Machine-learning estimates, not calculations

We ran ML-estimated r²SCAN+rVV10 on ZrRu (111) deposited on AlGaAs2 (100) [zincblende (110)] (remark: this method failed a lab check: work of separation) and found that its ideal work of separation is 3.12 J m-2. When an Al (001)/Ta-terminated Ta2B (001) stack is calculated with ML-estimated r²SCAN+rVV10 (remark: this method has passed no lab check, and failed one on pairs that react), the ideal work of separation is 3.73 J m-2. When Dy2O2Te (102) deposited on Ag2BaSnSe4 (001) is calculated with ML-estimated r²SCAN+rVV10, the ideal work of separation is 0.54 J m-2. When R-3m PtTe(0001) on Cmcm Y3Ge4(001) is calculated with ML-estimated r²SCAN+rVV10, the ideal work of separation is 1.2 J m-2. When La(001) on SrO-ended SrTiO3(001) (cubic perovskite structure) is calculated with ML-estimated r²SCAN+rVV10 (remark: this method failed a lab check: a work of adhesion's change between two substrates), the ideal work of separation is 1.07 J m-2. When NbP (101) deposited on cubic ZrO2 (111) is calculated with ML-estimated r²SCAN+rVV10 (remark: this method failed a lab check: work of separation), the ideal work of separation is 1.28 J m-2. We ran ML-estimated r²SCAN+rVV10 on Y5Si3 (0001) deposited on ZrB2 (0001) and found that its ideal work of separation is 3.66 J m-2. We ran ML-estimated r²SCAN+rVV10 on Cm ScAl3N4(010) [wurtzite (11-20)] on Fddd Ag2SO4(001) and found that its ideal work of separation is 1.45 J m-2. We ran ML-estimated r²SCAN+rVV10 on monoclinic MoO2 (010) deposited on ScPd3 (100) and found that its ideal work of separation is 2.47 J m-2. When Ti2GaC (0001) deposited on BaPd (010) is calculated with ML-estimated r²SCAN+rVV10, the ideal work of separation is 2.05 J m-2. We ran ML-estimated r²SCAN+rVV10 on Pm-3m Ba3SnO(100) on P-3m1 ZrSe2(0001) (remark: this method failed a lab check: work of separation) and found that its ideal work of separation is 1.48 J m-2. We ran ML-estimated r²SCAN+rVV10 on HfIr3 (100) deposited on CaCd2Sb2 (0001) (remark: this method failed a lab check: work of separation) and found that its ideal work of separation is 2.79 J m-2. When a TiAl (101)/Ni2Si (100) stack is calculated with ML-estimated r²SCAN+rVV10 (remark: this method has passed no lab check, and failed one on pairs that react), the ideal work of separation is 3.71 J m-2. When I4/mcm Mo5Ge3(100) on Pm-3m Sc3InN(100) is calculated with ML-estimated r²SCAN+rVV10, the ideal work of separation is 2.44 J m-2. When Co2Si (100) deposited on Ba2HfS4 (001) is calculated with ML-estimated r²SCAN+rVV10 (remark: this method failed a lab check: work of separation), the ideal work of separation is 1.92 J m-2. When perovskite CaSnO3 (001) deposited on DyCl3 (001) is calculated with ML-estimated r²SCAN+rVV10, the ideal work of separation is 0.66 J m-2. When tetragonal YSi2 (101) deposited on HoS (100) is calculated with ML-estimated r²SCAN+rVV10, the ideal work of separation is 1.44 J m-2. When Mg2SiO4 (101) deposited on K3Bi (0001) is calculated with ML-estimated r²SCAN+rVV10, the ideal work of separation is 1.38 J m-2. When HfRu (100) deposited on CaMoO4 (001) is calculated with ML-estimated r²SCAN+rVV10 (remark: this method failed a lab check: work of separation), the ideal work of separation is 2.74 J m-2. When NbRu (111) deposited on ZrMo2O8 (20-1) is calculated with ML-estimated r²SCAN+rVV10 (remark: this method failed a lab check: work of separation), the ideal work of separation is 2.77 J m-2. We ran ML-estimated r²SCAN+rVV10 on Fm-3m LiF(100) on P4/nmm AcOBr(001) and found that its ideal work of separation is 0.25 J m-2. When Nb (111) deposited on Ir (111) is calculated with ML-estimated r²SCAN+rVV10, the ideal work of separation is 5.02 J m-2. We ran ML-estimated r²SCAN+rVV10 on Au(001) on Y2O3(110) (bixbyite structure) (remark: this method failed a lab check: a work of adhesion's change between two substrates) and found that its ideal work of separation is 1.05 J m-2. We ran ML-estimated r²SCAN+rVV10 on LaOCl (001) deposited on Cu2CdSnS4 (001) and found that its ideal work of separation is 0.41 J m-2. When a Re (0001)/CdF2 (111) stack is calculated with ML-estimated r²SCAN+rVV10 (remark: this method failed a lab check: a work of adhesion's change between two substrates), the ideal work of separation is 1.12 J m-2. When P42/mnm ZnF2(100) on I-42d CuGaS2(101) is calculated with ML-estimated r²SCAN+rVV10, the ideal work of separation is 0.92 J m-2. When ZrTe5 (010) deposited on MgPd (111) is calculated with ML-estimated r²SCAN+rVV10, the ideal work of separation is 1.19 J m-2. When LiGa (110) deposited on ZnSnSb2 (110) is calculated with ML-estimated r²SCAN+rVV10 (remark: this method failed a lab check: work of separation), the ideal work of separation is 1.46 J m-2. When AlP (110) deposited on monoclinic Al2O3 (100) is calculated with ML-estimated r²SCAN+rVV10, the ideal work of separation is 0.56 J m-2. We ran ML-estimated r²SCAN+rVV10 on SrRuO3 (010) deposited on ZnIn2Se4 (001) (remark: this method failed a lab check: work of separation) and found that its ideal work of separation is 1.61 J m-2. When CoGe (001) deposited on Li2Se (110) is calculated with ML-estimated r²SCAN+rVV10 (remark: this method failed a lab check: work of separation), the ideal work of separation is 1.26 J m-2. When ScTaO4 (010) deposited on Rb2PtC2 (11-20) is calculated with ML-estimated r²SCAN+rVV10, the ideal work of separation is 0.85 J m-2.